compound & symmetry & case & method & remark & IP [eV] \\
\hline
(010)-oriented GeNa$_{2}$O$_{3}$ surface & #36 & from the bulk band edges & ML-DFT-HSE06 & - & 6.11 \\
(001)-oriented MgO$_{2}$Sr surface & #141 & from the bulk band edges & ML-DFT-HSE06 & - & 4.60 \\
(101)-oriented BO$_{3}$Sc surface & #62 & from the bulk band edges & ML-DFT-r2SCAN & - & 7.31 \\
(100)-oriented C$_{5}$H$_{5}$N$_{3}$O$_{4}$ surface & #14 & from the bulk band edges & ML-DFT-r2SCAN & - & 6.50 \\
Li2Pb3NpS6 & C2/m & (110) surface, from the bulk band edges & ML-DFT-HSE06 & - & 5.22 \\
(001)-oriented Bi$_{2}$Te$_{3}$ surface & #71 & from the bulk band edges & ML-r2SCAN+rVV10 & - & 5.17 \\
(110)-oriented Li$_{3}$PaPb$_{2}$S$_{6}$ surface & #12 & from the bulk band edges & ML-r2SCAN+rVV10 & - & 5.12 \\
(321)-oriented GeN$_{2}$Sr surface & #122 & from the bulk band edges & ML-DFT-HSE06 & - & 4.41 \\
(111)-oriented Br$_{2}$Ca$_{2}$O surface & #62 & from the bulk band edges & ML-DFT-HSE06 & - & 6.89 \\
(001)-oriented CaCoSSe$_{2}$Y surface & #63 & from the bulk band edges & ML-DFT-HSE06 & - & 5.32 \\
(112)-oriented C$_{8}$H$_{12}$Cu$_{2}$O$_{8}$P$_{2}$ surface & #14 & from the bulk band edges & ML-DFT-r2SCAN & - & 6.10 \\
(210)-oriented CaMnS$_{4}$Si surface & #31 & from the bulk band edges & ML-DFT-r2SCAN & - & 5.87 \\
(01$\bar{1}$5)-oriented Ba$_{2}$Bi$_{6}$CoO$_{12}$ surface & #148 & from the bulk band edges & ML-DFT-HSE06 & - & 4.99 \\
Ba(IO3)2 & Cc & (001) surface, from the bulk band edges & ML-DFT-HSE06 & - & 6.97 \\
(100)-oriented AgBBiNb$_{3}$O$_{11}$ surface & #119 & from the bulk band edges & ML-DFT-r2SCAN & - & 6.18 \\
(101)-oriented F$_{8}$Hg$_{3}$Tl$_{2}$ surface & #12 & from the bulk band edges & ML-DFT-r2SCAN & - & 6.67 \\
BaH2 & Pnma & (101) surface, from the bulk band edges & ML-DFT-r2SCAN & - & 4.55 \\
(0001)-oriented N$_{4}$Th$_{3}$ surface & #166 & from the bulk band edges & ML-DFT-r2SCAN & - & 4.44 \\
(0001)-oriented CsNdS$_{2}$ surface & #166 & from the bulk band edges & ML-DFT-HSE06 & 4f levels left out & 2.39 \\
(102)-oriented CdO$_{5}$Pr$_{2}$Sr surface & #140 & from the bulk band edges & ML-DFT-HSE06 & 4f levels left out & 5.13 \\
(010)-oriented Ag$_{2}$CdGeS$_{2}$Se$_{2}$ surface & #42 & from the bulk band edges & ML-DFT-r2SCAN & - & 5.82 \\
K4HfS4 & P42/mcm & (102) surface, from the bulk band edges & ML-DFT-HSE06 & - & 4.62 \\
(01$\bar{1}$3)-oriented AlGeP surface & #156 & from the bulk band edges & ML-DFT-HSE06 & - & 5.26 \\
(310)-oriented columbite-type CdO$_{6}$V$_{2}$ surface & - & from the bulk band edges & ML-DFT-HSE06 & - & 9.06 \\
(01$\bar{1}$2)-oriented Ag$_{9}$As$_{3}$CaCr$_{2}$S$_{16}$ surface & #156 & from the bulk band edges & ML-DFT-r2SCAN & - & 5.46 \\
(131)-oriented CsNb$_{3}$O$_{8}$ surface & #63 & from the bulk band edges & ML-DFT-HSE06 & - & 8.12 \\
Tb(SeO3)I & Pnma & (100) surface, from the bulk band edges & ML-DFT-HSE06 & 4f levels left out & 7.75 \\
CrMgBiO4 & Cmcm & (010) surface, from the bulk band edges & ML-DFT-r2SCAN & - & 5.26 \\
Th(AsO4)Cl & C2/m & (131) surface, from the bulk band edges & ML-DFT-HSE06 & - & 8.75 \\
(01$\bar{2}$)-oriented C$_{30}$H$_{30}$Gd$_{2}$N$_{2}$O$_{16}$ surface & #2 & from the bulk band edges & ML-DFT-HSE06 & - & 7.03 \\
(001)-oriented CuF$_{4}$O$_{12}$Ta$_{4}$Zn$_{3}$ surface & #2 & from the bulk band edges & ML-DFT-r2SCAN & - & 7.18 \\
BaCuF4 & I4/mcm & (001) surface, from the bulk band edges & ML-DFT-r2SCAN & - & 7.25 \\